Surrogate-model predictions

Formula, Method, Remark, Work of separation W_sep [J/m²]
orthorhombic Ta5B6(010)/hexagonal HfB2(10-11) interface, ML-estimated r2SCAN+rVV10, -, 5.02
cubic RhSi(100)/bcc Mo(110) interface, ML-estimated r2SCAN+rVV10, -, 4.27
hexagonal ZnO(10-10)/δ-ZnCl2(010) interface, ML-estimated r2SCAN+rVV10, -, 0.93
hexagonal Pd2Si(11-21)/hexagonal Pd2Ge(11-21) interface, ML-estimated r2SCAN+rVV10, -, 3.13
hexagonal Ti(0001)/NiAs-type RhTe(10-10) interface, ML-estimated r2SCAN+rVV10, -, 3.45
I4/mmm Gd2BiO2(101) on Fm-3m Li2Se(111), ML-estimated r2SCAN+rVV10, this method failed a lab check: work of separation, 0.6
cubic ScPtSb(110)/tetragonal LaCuOSe(100) interface, ML-estimated r2SCAN+rVV10, -, 1.15
P4/mmm MnAl(201) on Cmcm YSi(010), ML-estimated r2SCAN+rVV10, -, 2.25
rhombohedral Ni3S2(10-11)/tetragonal CuGaSe2(110) interface, ML-estimated r2SCAN+rVV10, this method failed a lab check: work of separation, 0.72
film of Pt(001) on cubic perovskite-type KMgF3(110), ML-estimated r2SCAN+rVV10, this method failed a lab check: a work of adhesion's change between two substrates, 0.55
cubic TiW(100) [bcc (100)]/tetragonal RbAlF4(001) interface, ML-estimated r2SCAN+rVV10, this method failed a lab check: work of separation, 0.23
hexagonal AlB2(0001)/rhombohedral RbSmO2(0001) interface, ML-estimated r2SCAN+rVV10, this method failed a lab check: work of separation, 0.54
half-Heusler LiZnP(110)/rock-salt NaI(110) interface, ML-estimated r2SCAN+rVV10, -, 0.31
Pnma TiB(001) on I4/mmm Gd2BiO2(103), ML-estimated r2SCAN+rVV10, -, 2.8
chalcopyrite CuBS2(103)/rhombohedral KPrS2(0001) interface, ML-estimated r2SCAN+rVV10, -, 0.46
rhombohedral LaAlO3(11-20)/orthorhombic AlGaN2(100) [wurtzite (11-20)] interface, ML-estimated r2SCAN+rVV10, -, 2.24
α-Mg3Sb2(0001)/γ-AgI(111)B interface, ML-estimated r2SCAN+rVV10, -, 0.65
cubic HoTl(100)/tetragonal LaCuOSe(102) interface, ML-estimated r2SCAN+rVV10, this method failed a lab check: work of separation, 2
cubic CoSi2(110)/Ruddlesden-Popper Ca3Ti2O7(100) interface, ML-estimated r2SCAN+rVV10, this method failed a lab check: work of separation, 1.05
P63/mmc Os(0001) on I41/a CaZnF4(001), ML-estimated r2SCAN+rVV10, this method failed a lab check: work of separation, 0.87
perovskite LaRhO3(100)/tetragonal ZnF2(100) interface, ML-estimated r2SCAN+rVV10, -, 1.8
trigonal NiTe2(0001)/tetragonal InGaAs2(100) [zincblende (110)] interface, ML-estimated r2SCAN+rVV10, this method failed a lab check: work of separation, 0.43
Hf(0001) on SiO2(111) (α-cristobalite structure), ML-estimated r2SCAN+rVV10, this method failed a lab check: a work of adhesion's change between two substrates, 2.16
Pm-3m CsPbBr3(100) on F-43m GaSb(100), ML-estimated r2SCAN+rVV10, -, 0.64
P63/mmc Dy(10-11) on I4/mmm Mn2Au(001), ML-estimated r2SCAN+rVV10, -, 2.98
tetragonal Zr5Te4(110)/monoclinic NdSe2(100) interface, ML-estimated r2SCAN+rVV10, this method failed a lab check: work of separation, 0.72
film of Sr(001) on scheelite-type BaWO4(101), ML-estimated r2SCAN+rVV10, this method failed a lab check: a work of adhesion's change between two substrates, 0.66
Pm-3m NbIr3(110) on Pm-3m Ba3SnO(110), ML-estimated r2SCAN+rVV10, -, 2.12
hexagonal Sc5Ge3(0001)/hexagonal CdS(10-10) interface, ML-estimated r2SCAN+rVV10, this method failed a lab check: work of separation, 1.88
bcc Cs(111)/hexagonal C(0001) interface, ML-estimated r2SCAN+rVV10, -, 0.33
α-MoB(001)/cubic Mo3Si(100) interface, ML-estimated r2SCAN+rVV10, -, 4.53
bcc Cr(110)/β-W(100) interface, ML-estimated r2SCAN+rVV10, -, 4.99